Rough figures, taken from calculations and perturbed at random.

The approximate HSE06 value of the association energy (neutral pair from neutral constituents, positive means attraction) for a S–N defect pair (S_O–N_i) in monoclinic HfO2 (#14) (remark: S_O–N_i(0) can rearrange into a lower defect; S_O–N_i can rearrange into a lower defect; N_i can rearrange into a lower defect; a level of S_O–N_i may be missing) is about -0.21 eV.
Within the approximate HSE06 approximation, the association energy (neutral pair from neutral constituents, positive means attraction) for a Zn–Ni defect pair (Zn_Si–Ni_i) in diamond cubic Si takes the value 1.73 eV.
Our approximate HSE06 estimate of the association energy (neutral pair from neutral constituents, positive means attraction) for N on O's site next to N on O's site in cubic Y2O3 (Ia-3) is about 0.98 eV.
Here the association energy (neutral pair from neutral constituents, positive means attraction) for a Ge–vacancy defect pair (GeGa–VO) in monoclinic Ga2O3 is given by approximate HSE06 as about 0.6 eV.
The table lists the approximate HSE06 association energy (neutral pair from neutral constituents, positive means attraction) for a vacancy of Si next to interstitial Li in α-quartz SiO2 (P3221) (remark: the host may rearrange around v_Si–Li_i(0)) as 5.56 eV.
With the approximate HSE06 functional, the association energy (neutral pair from neutral constituents, positive means attraction) for a Mg–Si defect pair (MgAl–SiAl) in wurtzite AlN works out to 5.9 eV.
For a system consisting of a La–Y defect pair (LaHf–YHf) in monoclinic HfO2 (#14) (remark: the host may rearrange around La_Hf–Y_Hf(0)), the approximate HSE06 association energy (neutral pair from neutral constituents, positive means attraction) is about 1.3 eV.
Within approximate HSE06, the association energy (neutral pair from neutral constituents, positive means attraction) for a F–vacancy defect pair (FO–VO) in rutile O2Sn comes to about 0.20 eV.
When a Ca–H defect pair (Ca_Al–H_i) in wurtzite AlN (#186) is treated with approximate HSE06, the association energy (neutral pair from neutral constituents, positive means attraction) is 4.4 eV.
